Estimates from a network trained on simulations for materials that may not exist

| Compound | Symmetry | Method | Remark | Result |
|---|---|---|---|---|
| Rb2CrTe4 | Pnma | ML-r2SCAN+rVV10 | - | hole mass 0.8 m_e |
| As2O5(110) [P212121] on top of RbSmO2(0001) [R-3m] | - | ML-r2SCAN+rVV10 with HSE06 band edges | 4f levels left out | valence offset (film less substrate) -2.3 eV |
| AgBiW2O8 (silver bismuth tungsten oxide) | C2/m | ML-r2SCAN and HSE06 | - | electronic permittivity 4.8 |
| Te solute in Ir at 550 K | - | ML-DFT-r2SCAN | - | free energy of segregation to grain boundaries -1.3 eV |